Learned estimates of DFT results for materials that may not exist (not calculations):

Se0.68Ge0.19As0.13 glass by ML-r2SCAN with HSE06's shift (remark: a learned potential made the glass; this method failed a lab check) => estimated Eg (Tauc) 1.75 eV
zirconium aluminum oxynitride glass (Zr0.61Al0.39O0.81N0.663) by ML-r2SCAN with HSE06's shift (remark: a learned potential made the glass; this method failed a lab check) => estimated Eg (Tauc) 3.37 eV
Hf0.76Al0.2Ta0.04O1.92 glass by ML-r2SCAN with HSE06's shift (remark: a learned potential made the glass; this method failed a lab check) => estimated Eg (Tauc) 5.34 eV
Se0.93Sb0.07 glass by ML-r2SCAN with HSE06's shift (remark: a learned potential made the glass; this method failed a lab check) => estimated Eg (Tauc) 1.35 eV
Zr0.52Al0.31La0.17O1.76 glass by ML-r2SCAN with HSE06's shift (remark: a learned potential made the glass; this method failed a lab check) => estimated Eg (Tauc) 5.35 eV
Ge0.4S0.32Te0.14As0.14 glass by ML-r2SCAN with HSE06's shift (remark: a learned potential made the glass; this method failed a lab check) => estimated Eg (Tauc) 0.79 eV
Si0.71La0.16Ca0.07P0.06O1.88 glass by ML-r2SCAN with HSE06's shift (remark: a learned potential made the glass; this method failed a lab check) => estimated Eg (Tauc) 6.66 eV
amorphous Ta52W41Y7 oxide by ML-r2SCAN with HSE06's shift (remark: a learned potential made the glass; this method failed a lab check) => estimated Eg (Tauc) 4.19 eV
Te0.63Se0.28Si0.09 glass by ML-r2SCAN with HSE06's shift (remark: a learned potential made the glass; this method failed a lab check) => estimated Eg (Tauc) 0.71 eV
Ta0.71La0.29O2.21 glass by ML-r2SCAN with HSE06's shift (remark: a learned potential made the glass; this method failed a lab check) => estimated Eg (Tauc) 4.87 eV
Al0.67Mg0.21Si0.12O1.45 glass by ML-r2SCAN with HSE06's shift (remark: a learned potential made the glass; this method failed a lab check) => estimated Eg (Tauc) 5.43 eV
Te0.78Se0.17Sb0.05 glass by ML-r2SCAN with HSE06's shift (remark: a learned potential made the glass; this method failed a lab check) => estimated Eg (Tauc) 0.53 eV
amorphous Si65Y35 oxynitride with 44% N by ML-r2SCAN with HSE06's shift (remark: a learned potential made the glass; this method failed a lab check) => estimated Eg (Tauc) 4.61 eV
zinc calcium boron oxynitride glass (Zn0.65Ca0.26B0.09O0.697N0.232) by ML-r2SCAN with HSE06's shift (remark: a learned potential made the glass; this method failed a lab check) => estimated Eg (Tauc) 2.57 eV
Sn0.73Ge0.24Sb0.03 glass by ML-r2SCAN with HSE06's shift (remark: a learned potential made the glass; this method failed a lab check) => estimated Eg (Tauc) 0.28 eV
Nb0.49Ti0.27Al0.24O2.12 glass by ML-r2SCAN with HSE06's shift (remark: a learned potential made the glass; this method failed a lab check) => estimated Eg (Tauc) 4.18 eV
amorphous Mg35As10S29Se26 by ML-r2SCAN with HSE06's shift (remark: a learned potential made the glass; this method failed a lab check) => estimated Eg (Tauc) 2.66 eV
Se0.68Ge0.18As0.14 glass by ML-r2SCAN with HSE06's shift (remark: a learned potential made the glass; this method failed a lab check) => estimated Eg (Tauc) 1.73 eV
In0.47Sn0.34Li0.19O1.48 glass by ML-r2SCAN with HSE06's shift (remark: a learned potential made the glass; this method failed a lab check) => estimated Eg (Tauc) 2.29 eV
amorphous Nb70Si30 oxynitride with 51% N by ML-r2SCAN with HSE06's shift (remark: a learned potential made the glass; this method failed a lab check) => estimated Eg (Tauc) 3.03 eV
Al0.57Si0.2Ti0.13Hf0.1O1.72 glass by ML-r2SCAN with HSE06's shift (remark: a learned potential made the glass; this method failed a lab check) => estimated Eg (Tauc) 4.44 eV
a-Ge35Se35Sb16Ga14 by ML-r2SCAN with HSE06's shift (remark: a learned potential made the glass; this method failed a lab check) => estimated Eg (Tauc) 0.59 eV
titanium silicon oxynitride glass (Ti0.53Si0.47O1.042N0.639) by ML-r2SCAN with HSE06's shift (remark: a learned potential made the glass; this method failed a lab check) => estimated Eg (Tauc) 3.36 eV
Se-Sb-Te glass (30 at.% Sb and 20 at.% Te, balance Se) by ML-r2SCAN with HSE06's shift (remark: a learned potential made the glass; this method failed a lab check) => estimated Eg (Tauc) 0.95 eV